Estimated by a model fitted to DFT

compound & functional & remark & work of separation [J/m²] \\
\hline
cubic LaAlO$_3$(110)/BiO$_2$(100) & ML-predicted r2SCAN+rVV10 & - & 1.15 \\
Fm-3m Cu(100) on P-4m2 InGaAs2(100) [zincblende (110)] & ML-predicted r2SCAN+rVV10 & this method failed a lab check: work of separation & 1.74 \\
NbTe$_2$(20$\bar{1}$)/CuS(0001) & ML-predicted r2SCAN+rVV10 & - & 0.99 \\
PrHg(110)/NbSi$_2$(10$\bar{1}$0) & ML-predicted r2SCAN+rVV10 & - & 2.54 \\
Cu(100)/LaBO$_3$(101) & ML-predicted r2SCAN+rVV10 & this method failed a lab check: work of separation & 0.89 \\
P-3m1 Sc2C(10-10) on P6/mmm YGa2(0001) & ML-predicted r2SCAN+rVV10 & - & 2.14 \\
Y$_2$BiO$_2$(001)/Ca$_2$Si(001) & ML-predicted r2SCAN+rVV10 & this method failed a lab check: work of separation & 1.41 \\
Hf$_2$Ge(112)/SrSb$_2$O$_6$(11$\bar{2}$0) & ML-predicted r2SCAN+rVV10 & this method failed a lab check: work of separation & 4.3 \\
Pmmn Cu3Al(100) on Pm-3m RuAl(100) & ML-predicted r2SCAN+rVV10 & - & 4.23 \\
Ti$_8$C$_5$(01$\bar{1}$2)/Hf$_3$Te$_2$(001) & ML-predicted r2SCAN+rVV10 & - & 0.94 \\
FeNi(101)/Rb$_2$PtS$_2$(011) & ML-predicted r2SCAN+rVV10 & this method failed a lab check: work of separation & 0.92 \\
FeSn(0001)/BaPd(010) & ML-predicted r2SCAN+rVV10 & - & 1.64 \\
TiSi$_2$(010) [Cmcm]/HoTe(100) & ML-predicted r2SCAN+rVV10 & - & 1.79 \\
Ni$_3$S$_2$(10$\bar{1}$1)/TiIr$_3$(110) & ML-predicted r2SCAN+rVV10 & - & 2.9 \\
LaSb(100)/SrPd$_2$(111) & ML-predicted r2SCAN+rVV10 & - & 1.45 \\
PtIn$_2$(111)/Ti$_3$AlN(111) & ML-predicted r2SCAN+rVV10 & - & 2.29 \\
Re(0001)/zircon-type ScPO$_4$(100) interface & ML-predicted r2SCAN+rVV10 & this method failed a lab check: a work of adhesion's change between two substrates & 0.81 \\
ThRh$_3$(110)/AgInS$_2$(101) & ML-predicted r2SCAN+rVV10 & this method failed a lab check: work of separation & 2.57 \\
ScPt(111)/Sr$_2$Ge(010) & ML-predicted r2SCAN+rVV10 & this method failed a lab check: work of separation & 2.14 \\
CuAl(001)/Fe$_3$Al(100) & ML-predicted r2SCAN+rVV10 & - & 3.79 \\
CeO$_2$(111)/K$_3$As(10$\bar{1}$0) & ML-predicted r2SCAN+rVV10 & - & 0.56 \\
Immm V3B4(001) on Pnma FeB(001) & ML-predicted r2SCAN+rVV10 & - & 4.55 \\
Cmcm SrSn(111) on P63/mmc InGaO3(10-10) & ML-predicted r2SCAN+rVV10 & this method failed a lab check: work of separation & 1.31 \\
Cu$_6$Sn$_5$(100)/YP(100) & ML-predicted r2SCAN+rVV10 & - & 1.06 \\
NdB$_3$O$_6$(10$\bar{1}$)/AgCuS(010) & ML-predicted r2SCAN+rVV10 & - & 0.45 \\
HfSe$_2$(0001)/Cs$_2$GeF$_6$(111) & ML-predicted r2SCAN+rVV10 & - & 0.18 \\
SrBi$_2$Ta$_2$O$_9$(100)/PdS$_2$(001) & ML-predicted r2SCAN+rVV10 & - & 0.42 \\
Ta$_2$Ni(110)/Ta$_2$B(001) & ML-predicted r2SCAN+rVV10 & - & 5.3 \\
Mg(0001)/scheelite-type HfGeO$_4$(112) interface & ML-predicted r2SCAN+rVV10 & this method failed a lab check: a work of adhesion's change between two substrates & 2.08 \\
Na(100)/WB(001) & ML-predicted r2SCAN+rVV10 & - & 1.39 \\
P6/mmm SrAg5(11-21) on Cmc21 Si2N2O(100) & ML-predicted r2SCAN+rVV10 & this method failed a lab check: work of separation & 2.67 \\
C2/c Nb2O5(001) on Pn-3m Ag2O(110) & ML-predicted r2SCAN+rVV10 & - & 0.65 \\